Estimates, from a fitted model

Columns: ML-estimated band gap [electron volts]; ML-estimated electronic permittivity; ML-estimated melting point [K]; ML-estimated thermal conductivity [W/m·K]
Ba3Ge2K2Se8 [C2, #5] | 2.5 4.94 1208 0.72
RbGdHgS3 [Cmcm] | 3.1 5.4 1302 0.91
RuSTe | 0.8 15.1 1663 10.2
C5Cl2LaMnO5 | 4.1 2.95 954 2.59
Mg2CdHg2Te5 (magnesium cadmium mercury telluride) | 1.2 7.6 1044 0.73
FNSn | 2.6 4.32 1406 12.8
AlBa2La2Se8Sm | 2.3 6.3 1610 0.62
CsCaNb4O12 | 3.4 4.35 1716 1.40
Cs3Sb0.5Bi1.5Br9 | 2.5 4.29 961 0.235
CuGa0.73In0.27S1.86Se0.14 | 2.0 6.6 1341 2.64
Sn2SbS0.6Se1.4I3 | 1.5 9.2 682 0.442
Hg4CdGa2Te7.2Se0.8 | 0.75 10.3 946 0.58
Rb3Cr1.6Gd0.4Br9 | 2.1 3.49 947 0.52
LiTa3(AsO3)4 | 3.6 3.97 1301 2.10
ClHK2O7S2 | 7.0 2.29 659 1.05
V2PtS5 (vanadium platinum sulfide) | 0.42 16.5 1285 4.73
MgTa2TiO8 | 3.7 4.69 1926 2.72
Ag2SrGeTe2S2 | 1.3 7.6 1079 0.492
Cl2O5Zn6 | 3.6 3.35 1439 5.0
Cs2BaO2 (cesium barium oxide) | 2.8 3.81 1067 0.98
Pd0.13Pt0.87Se2 (palladium platinum selenide) | 0.8 18.6 1198 4.14
BrCa2FeO3 | 2.2 4.16 1578 4.55
Sr6Y2Ti4O17 (strontium yttrium titanium oxide) | 3.6 4.51 2189 2.44
Ba3CsS11Ti3Tm | 1.3 6.1 1381 0.52